Output of a DFT surrogate for possibly hypothetical materials (not calculations):

body-centered tetragonal indium(110)/hexagonal vanadium diboride (10-11) interface by ML-r²SCAN+rVV10 (remark: this method failed a lab check) → W_sep 1.60 J/m^2
Fm-3m YN(100) on P63/mmc BaAgSb(11-20) by ML-r²SCAN+rVV10 (remark: this method failed a lab check) → W_sep 0.74 J/m^2
tetragonal dicobalt boride (101)/cubic LaNi2(111) interface by ML-r²SCAN+rVV10 (remark: this method failed a lab check) → W_sep 3.55 J/m^2
hexagonal samarium(0001)/hexagonal nickel nitride (0001) interface by ML-r²SCAN+rVV10 (remark: this method failed a lab check) → W_sep 3.97 J/m^2